Surrogate-model predictions

{"compound": "2H-Se2W", "system": "Zr_{W}-Ta_{W} pair", "method": "estimated HSE06 hybrid DFT", "pairing energy (isolated defects minus complex) for Ta_{W} (q = -1) + Zr_{W} (q = -2) ⇌ (Ta_{W}–Zr_{W}) (q = -3) [eV]": -0.97}
{"compound": "zinc blende BN", "system": "Ti_{B}-Si_{B} pair", "method": "estimated HSE06 hybrid DFT", "pairing energy (isolated defects minus complex) for Si_{B} (q = +1) + Ti_{B} (q = -1) ⇌ (Si_{B}–Ti_{B}) (q = 0) [eV]": 1.23}
{"compound": "CdTe", "system": "I_{Te}-Ga_{Cd} pair", "method": "estimated HSE06 hybrid DFT", "pairing energy (isolated defects minus complex) for neutral defects [eV]": -0.13}
{"compound": "α-Al2O3", "space_group": "R-3c", "system": "vanadium in an interstitial position paired with a substitutional P impurity at the O site", "method": "ML-estimated HSE06 hybrid DFT", "remark": "shallow levels aren't counted", "transition level ε(+8/+6) measured from the VBM [eV]": 0.04}
{"compound": "zinc blende GeSi", "system": "O_{i}-Bi_{Ge} pair, ordered arrangement of the alloy atoms", "method": "estimated HSE06 hybrid DFT", "pairing energy (isolated defects minus complex) for Bi_{Ge} (q = +1) + O_{i} (q = 0) ⇌ (Bi_{Ge}–O_{i}) (q = +1) [eV]": 0.03}
{"compound": "4H-CSi", "system": "H_{i}-In_{C} pair", "method": "ML-HSE06 hybrid DFT", "pairing energy (isolated defects minus complex) for In_{C} (q = -1) + H_{i} (q = -1) ⇌ (In_{C}–H_{i}) (q = -2) [eV]": -0.29}
{"compound": "AsGa", "system": "migration of the Fe_{Ga}–Va_{Ga} pair, -3 charge state", "method": "estimated r2SCAN meta-GGA", "migration barrier [eV]": 1.96}
{"compound": "m-HfO2", "system": "Se_{O}-N_{O} pair", "method": "surrogate HSE06 hybrid DFT", "remark": "shallow levels aren't counted", "transition level ε(+1/-1) measured down from the CBM [eV]": 3}
{"compound": "A-La2O3", "system": "Ti_{La}-F_{O} pair", "method": "ML-HSE06 hybrid DFT", "remark": "shallow levels aren't counted", "transition level ε(+1/0) measured from the VBM [eV]": 4.3}
{"compound": "2H-S2W", "system": "Se_{S}-S_{W} pair", "method": "ML-estimated HSE06 hybrid DFT", "remark": "shallow levels aren't counted", "transition level ε(0/-1) measured from the VBM [eV]": 1.01}
{"compound": "β-N4Si3", "system": "Li_{i}-Br_{N} pair", "method": "estimated HSE06 hybrid DFT", "pairing energy (isolated defects minus complex) for Br_{N} (q = -2) + Li_{i} (q = -1) ⇌ (Br_{N}–Li_{i}) (q = -3) [eV]": 0.19}
{"compound": "Si", "system": "diffusion of interstitial Ti, +2 charge state", "method": "estimated r2SCAN meta-GGA", "migration barrier [eV]": 1.58}
{"compound": "α-quartz SiO2", "space_group": "P3221", "system": "interstitial Cu next to interstitial F", "method": "ML-predicted HSE06 hybrid DFT", "pairing energy (isolated defects minus complex) for E_F at the VBM [eV]": -0.33}
{"compound": "rhombohedral AlLaO3", "space_group": "R-3c", "system": "Cr_{i}-In_{La} pair", "method": "ML-predicted HSE06 hybrid DFT", "remark": "shallow levels aren't counted", "transition level ε(+1/0) measured from the VBM [eV]": 4.06}
{"compound": "GaN", "system": "Ge_{Ga}-Ba_{Ga} pair", "method": "ML-estimated HSE06 hybrid DFT", "pairing energy (isolated defects minus complex) for Ba_{Ga} (q = +1) + Ge_{Ga} (q = +1) ⇌ (Ba_{Ga}–Ge_{Ga}) (q = +2) [eV]": -0.07}
{"compound": "sinoite (N2OSi2)", "system": "Mo_{Si}-Ga_{Si} pair", "method": "ML-estimated HSE06 hybrid DFT", "pairing energy (isolated defects minus complex) for Ga_{Si} (q = -1) + Mo_{Si} (q = +2) ⇌ (Ga_{Si}–Mo_{Si}) (q = +1) [eV]": 1.54}
{"compound": "C-type O3Y2", "system": "vanadium in an interstitial position paired with a substitutional Zr impurity at the Y site", "method": "estimated HSE06 hybrid DFT", "remark": "shallow levels aren't counted", "transition level ε(+4/+3) measured from the VBM [eV]": 2.06}
{"compound": "β-Ga2O3", "space_group": "C2/m", "system": "migration of the Ag_{Ga}–Va_{Ga} pair, -5 charge state", "method": "estimated r2SCAN meta-GGA", "migration barrier [eV]": 1.85}
{"compound": "MgO", "system": "diffusion of interstitial Cd, neutral", "method": "ML-estimated r2SCAN meta-GGA", "migration barrier [eV]": 0.77}
{"compound": "bcc Ta", "space_group": "Im-3m", "system": "migration of the H_{Ta}–Va_{Ta} pair", "method": "surrogate r2SCAN meta-GGA", "migration barrier [eV]": 0.77}
{"compound": "tetragonal OSn", "space_group": "P4/nmm", "system": "diffusion of interstitial vanadium, +2 charge state", "method": "estimated r2SCAN meta-GGA", "migration barrier [eV]": 1.01}
{"compound": "HfO4Zr", "space_group": "Pc", "system": "La_{Zr}-In_{Zr} pair, ordered arrangement of the alloy atoms", "method": "ML-predicted HSE06 hybrid DFT", "remark": "shallow levels aren't counted", "transition level ε(0/-2) measured from the VBM [eV]": 1.21}
{"compound": "2H-MoS2", "system": "Te_{S}-B_{Mo} pair", "method": "estimated HSE06 hybrid DFT", "pairing energy (isolated defects minus complex) for B_{Mo} (q = 0) + Te_{S} (q = 0) ⇌ (B_{Mo}–Te_{S}) (q = 0) [eV]": 0.94}
{"compound": "monoclinic ZrO2", "space_group": "P21/c", "system": "In on Zr's site next to Ta on Zr's site", "method": "surrogate HSE06 hybrid DFT", "pairing energy (isolated defects minus complex) for E_F at midgap [eV]": 0.28}